Approximate values: calculated results with some random noise added.

The short answer is that the approximate HSE06 + SOC conduction band offset of In₀.₇₅Ga₀.₂₅As₀.₅₆₂₅Sb₀.₄₃₇₅ with respect to AlSb for AlSb/In0.75Ga0.25As0.5625Sb0.4375 on GaSb(110) is about -0.86 eV.
The short answer is that the approximate HSE06 + SOC conduction band offset of In₀.₂₅Al₀.₇₅As₀.₆₈₇₅Sb₀.₃₁₂₅ with respect to Al₀.₈₇₅Ga₀.₁₂₅As₀.₅Sb₀.₅ for Al0.875Ga0.125As0.5Sb0.5/In0.25Al0.75As0.6875Sb0.3125 on InP(001) is -0.08 eV.
The value we adopt for the approximate HSE06 + SOC conduction band offset of AlAs₀.₈₁₂₅P₀.₁₈₇₅ with respect to Al₀.₆₂₅Ga₀.₃₇₅As of Al0.625Ga0.375As/AlAs0.8125P0.1875 on GaAs(001) is about -0.52 eV.
Approximate HSE06 + SOC puts the conduction band offset of In₀.₁₈₇₅Ga₀.₈₁₂₅As₀.₈₇₅P₀.₁₂₅ with respect to In₀.₄₃₇₅Al₀.₅₆₂₅As₀.₇₅P₀.₂₅ for In₀.₄₃₇₅Al₀.₅₆₂₅As₀.₇₅P₀.₂₅/In₀.₁₈₇₅Ga₀.₈₁₂₅As₀.₈₇₅P₀.₁₂₅, coherently strained to (001)-oriented InP at about -0.41 eV.
If approximate HSE06 + SOC is used for AlAs0.9375Sb0.0625/GaP0.375Sb0.625 on GaAs(001), the resulting conduction band offset of GaP₀.₃₇₅Sb₀.₆₂₅ with respect to AlAs₀.₉₃₇₅Sb₀.₀₆₂₅ is about 0.18 eV.
This section concerns β-AlGaO3/β-Al0.75Ga1.25O3 on β-Al0.75Ga1.25O3(010), whose conduction band offset of β-Al₀.₇₅Ga₁.₂₅O₃ with respect to β-AlGaO₃ in approximate dielectric-dependent hybrid + SOC is -0.32 eV.
The approximate dielectric-dependent hybrid + SOC prediction for the conduction band offset of Sr₀.₅Pb₀.₅SnO₃ with respect to BaZr₀.₅Sn₀.₅O₃ of BaZrₓSn₁₋ₓO₃ (x = 0.5)/SrₓPb₁₋ₓSnO₃ (x = 0.5), coherently strained to (001)-oriented BaSnO₃ (remark: this method failed a lab check: barrier for electrons) is about -2.8 eV.
Our approximate dielectric-dependent hybrid + SOC estimate of the conduction band offset of β-AlGaO₃ with respect to β-In₀.₂₅Ga₁.₇₅O₃ for β-(InₓGa₁₋ₓ)₂O₃ (x = 0.125)/β-AlGaO₃, coherently strained to (001)-oriented β-Ga₂O₃ is 0.84 eV.
Approximate dielectric-dependent hybrid + SOC conduction band offset of β-Al₁.₅Ga₀.₅O₃ with respect to β-Al₀.₅Ga₁.₅O₃ for β-(AlₓGa₁₋ₓ)₂O₃ (x = 0.25)/β-(AlₓGa₁₋ₓ)₂O₃ (x = 0.75), coherently strained to (001)-oriented β-Al₁.₂₅Ga₀.₇₅O₃: 1.0 eV.
Using approximate HSE06 + SOC, we find that the conduction band offset of Al₀.₂₅Ga₀.₇₅As with respect to AlAs for AlAs/Al0.25Ga0.75As on GaAs(001) is -0.20 eV.
For GaAs0.9375P0.0625/AlAs0.125P0.875 on GaP0.8125Sb0.1875(001), the conduction band offset of AlAs₀.₁₂₅P₀.₈₇₅ with respect to GaAs₀.₉₃₇₅P₀.₀₆₂₅ at the approximate HSE06 + SOC level of theory is about -0.55 eV.
Here the conduction band offset of GaAs with respect to Si₀.₀₆₂₅Ge₀.₉₃₇₅ for Si₁₋ₓGeₓ (x = 0.9375)/GaAs, coherently strained to (110)-oriented GaAs (remark: this method failed a lab check: barrier for electrons) is given by approximate HSE06 + SOC as about 0.1 eV.
For In0.25Ga0.75Sb/InAs0.3125Sb0.6875 on In0.3125Al0.6875Sb(001) (remark: a layer has next to no gap), approximate HSE06 + SOC gives the conduction band offset of InAs₀.₃₁₂₅Sb₀.₆₈₇₅ with respect to In₀.₂₅Ga₀.₇₅Sb as -0.33 eV.
The conduction band offset of InAs with respect to Al₀.₃₁₂₅Ga₀.₆₈₇₅Sb that approximate HSE06 + SOC assigns to AlₓGa₁₋ₓSb (x = 0.3125)/InAs, coherently strained to (001)-oriented GaSb is -0.91 eV.
Our approximate HSE06 + SOC estimate of the conduction band offset of InAs₀.₆₂₅P₀.₃₇₅ with respect to Hg₀.₃₁₂₅Mg₀.₆₈₇₅Se for HgₓMg₁₋ₓSe (x = 0.3125)/InAs₁₋ₓPₓ (x = 0.375), coherently strained to (110)-oriented InP (remark: this method failed a lab check: barrier for electrons) is about -0.41 eV.
The conduction band offset of In₀.₆₂₅Al₀.₃₇₅As with respect to GaAs₀.₃₇₅Sb₀.₆₂₅ that approximate HSE06 + SOC assigns to GaAs₁₋ₓSbₓ (x = 0.625)/InₓAl₁₋ₓAs (x = 0.625), coherently strained to (001)-oriented InP is -0.21 eV.
Using approximate HSE06 + SOC, we find that the conduction band offset of InAs with respect to In₀.₃₁₂₅Ga₀.₆₈₇₅Sb for InₓGa₁₋ₓSb (x = 0.3125)/InAs, coherently strained to (001)-oriented GaSb is about -0.81 eV.
